amorphous Ge38Ga11Te27Se24 by ML-r²SCAN+rVV10 (remark: a learned potential made the glass) -> material density 5.16 g/cm³
amorphous Nb96Ta4 oxide by ML-r²SCAN+rVV10 (remark: a learned potential made the glass) -> material density 4.22 g/cm³
amorphous Nb95Ba5 oxide by ML-r²SCAN+rVV10 (remark: a learned potential made the glass) -> material density 4.25 g/cm³
amorphous Ga22Ge73Te5 by ML-r²SCAN+rVV10 (remark: a learned potential made the glass) -> material density 5.37 g/cm³
amorphous P2O5-Ga2O3 (25 mol% Ga2O3, balance P2O5) by ML-r²SCAN+rVV10 (remark: a learned potential made the glass) -> material density 2.83 g/cm³
amorphous B0.78Na0.22O1.28 by ML-r²SCAN+rVV10 (remark: a learned potential made the glass) -> material density 2.12 g/cm³
amorphous HfO2-Al2O3-La2O3-SiO2 (23.3 mol% Al2O3, 13.7 mol% La2O3 and 13.7 mol% SiO2, balance HfO2) by ML-r²SCAN+rVV10 (remark: a learned potential made the glass) -> material density 6.23 g/cm³
amorphous ZnO-SnO2-Al2O3 (44.4 mol% SnO2 and 5.8 mol% Al2O3, balance ZnO) by ML-r²SCAN+rVV10 (remark: a learned potential made the glass) -> material density 5.92 g/cm³
amorphous Al2O3-SiO2-P2O5 (39.7 mol% Al2O3 and 13 mol% P2O5, balance SiO2) by ML-r²SCAN+rVV10 (remark: a learned potential made the glass) -> material density 2.58 g/cm³
amorphous B33Ir58Si9 by ML-DFT-r2SCAN (remark: a learned potential made the glass) -> material density 14.68 g/cm³
amorphous Si0.7Al0.3OxNy (N/(N+O) = 0.25) by ML-r²SCAN+rVV10 (remark: a learned potential made the glass) -> material density 2.68 g/cm³
amorphous Sb43Se50Sn7 by ML-r²SCAN+rVV10 (remark: a learned potential made the glass) -> material density 5.47 g/cm³
amorphous As6S94 by ML-r²SCAN+rVV10 (remark: a learned potential made the glass) -> material density 2.14 g/cm³
amorphous Sn64Zn25In11 oxide by ML-r²SCAN+rVV10 (remark: a learned potential made the glass) -> material density 6.46 g/cm³
amorphous B0.61Hf0.21Al0.18OxNy (N/(N+O) = 0.83) by ML-r²SCAN+rVV10 (remark: a learned potential made the glass) -> material density 4.64 g/cm³
amorphous K12Sb13Se50Ta25 by ML-r²SCAN+rVV10 (remark: a learned potential made the glass) -> material density 6.52 g/cm³
amorphous Ge4Sb24Se62Te10 by ML-r²SCAN+rVV10 (remark: a learned potential made the glass) -> material density 5.05 g/cm³
amorphous Ga2O3-La2O3-MgO-HfO2 (29.7 mol% MgO, 21.1 mol% La2O3 and 14.1 mol% HfO2, balance Ga2O3) by ML-r²SCAN+rVV10 (remark: a learned potential made the glass) -> material density 5.70 g/cm³
amorphous Ge3Se21Si3Te73 by ML-r²SCAN+rVV10 (remark: a learned potential made the glass) -> material density 5.33 g/cm³
amorphous P0.35La0.33Si0.32OxNy (N/(N+O) = 0.82) by ML-r²SCAN+rVV10 (remark: a learned potential made the glass) -> material density 4.52 g/cm³
amorphous Ge31S36Se27Si6 by ML-r²SCAN+rVV10 (remark: a learned potential made the glass) -> material density 3.42 g/cm³
amorphous Cr24Se8Si20Te48 by ML-r²SCAN+rVV10 (remark: a learned potential made the glass) -> material density 4.75 g/cm³
amorphous SiO2-MgO (33 mol% MgO, balance SiO2) by ML-r²SCAN+rVV10 (remark: a learned potential made the glass) -> material density 2.55 g/cm³
amorphous B48Si47Cu5 oxide by ML-r²SCAN+rVV10 (remark: a learned potential made the glass) -> material density 2.11 g/cm³
amorphous Ge47Sb14Se39 by ML-r²SCAN+rVV10 (remark: a learned potential made the glass) -> material density 5.05 g/cm³
amorphous Sn0.85Al0.08In0.07O1.925 by ML-r²SCAN+rVV10 (remark: a learned potential made the glass) -> material density 6.42 g/cm³
amorphous Lu61Zn26Hf13 oxynitride with 50% N by ML-r²SCAN+rVV10 (remark: a learned potential made the glass) -> material density 9.01 g/cm³
amorphous ZrO2-Ta2O5-HfO2 (29.4 mol% HfO2 and 17.6 mol% Ta2O5, balance ZrO2) by ML-r²SCAN+rVV10 (remark: a learned potential made the glass) -> material density 7.28 g/cm³
amorphous B19Co15Fe56Ta10 by ML-DFT-r2SCAN (remark: a learned potential made the glass) -> material density 9.07 g/cm³
amorphous Sn85Zn9In6 oxide by ML-r²SCAN+rVV10 (remark: a learned potential made the glass) -> material density 6.54 g/cm³
amorphous HfO2-La2O3-Al2O3-Y2O3 (24.1 mol% La2O3, 18 mol% Al2O3 and 8.3 mol% Y2O3, balance HfO2) by ML-r²SCAN+rVV10 (remark: a learned potential made the glass) -> material density 6.61 g/cm³
amorphous Ge8Se92 by ML-r²SCAN+rVV10 (remark: a learned potential made the glass) -> material density 4.18 g/cm³